Estimates, from a fitted model

# ML-estimated melting point [kelvins]; ML-estimated heat of formation [eV/at.]; ML-estimated Debye temperature [kelvin]
Mg3Tl6Co2I6Cl10, 720 -1.20 140
Yb<sub>2</sub>Al<sub>6</sub>FeRh<sub>4</sub>, 1500 -0.82 350
EuICl, 1000 -2.38 170
NdAl1.23Si0.77, 1700 -0.70 420
TeAs<sub>6</sub>Pb<sub>2</sub>S<sub>20</sub>, 670 -0.15 190
POs<sub>2</sub>, 2100 -0.16 360
Y2IrO5, 2100 -2.80 400
Ca<sub>9</sub>Sn<sub>3</sub>Ge<sub>2</sub>O<sub>11</sub>, 1500 -2.51 380
Au<sub>12</sub>TiS<sub>20</sub>, 830 -0.12 160
OsC<sub>2</sub>, 2300 0.23 610
Cu2SeBr6, 540 -0.39 150
Li<sub>3</sub>LaBr<sub>6</sub>, 830 -2.02 200
MgPt, 2000 -0.80 300
Y0.85Yb0.15OF, 2200 -4.24 450
In<sub>0.9</sub>Pb<sub>0.1</sub> (I4/mmm), 420 -0.05 110
Rb<sub>2</sub>Sb<sub>2</sub>SnO<sub>6</sub> (P-3), 1100 -1.76 250